Machine-learning estimates, not calculations

estimated r²SCAN+rVV10 run on film of chalcopyrite CaGeN2(110) on tetragonal copper gallium diselenide (101) finished: work of separation (WoS) = 1 J/m^2
estimated r²SCAN+rVV10 run on film of cubic TiRu(111) on hcp lutetium(0001) finished: work of separation (WoS) = 4.31 J/m^2
estimated r²SCAN+rVV10 run on film of tetragonal tetrapalladium sulfide (100) on hexagonal vanadium aluminum carbide (0001) finished: work of separation (WoS) = 5.19 J/m^2
estimated r²SCAN+rVV10 run on film of monoclinic lanthanum niobate (22-1) on rhombohedral CuRhO2(11-20) finished: work of separation (WoS) = 1.56 J/m^2
estimated r²SCAN+rVV10 run on film of L12 NbIr3(111) on hexagonal magnesium(10-10) finished: work of separation (WoS) = 3.09 J/m^2
estimated r²SCAN+rVV10 run on film of L10 NbIr(110) on body-centered tetragonal indium(110) finished: work of separation (WoS) = 2.99 J/m^2
estimated r²SCAN+rVV10 run on film of tetragonal zirconium trialuminide (001) on cubic barium stannate (110) (remark: this method failed a lab check: work of separation) finished: work of separation (WoS) = 2.51 J/m^2
estimated r²SCAN+rVV10 run on film of cubic PtAl(110) on hexagonal ZrNi3(10-11) finished: work of separation (WoS) = 3.74 J/m^2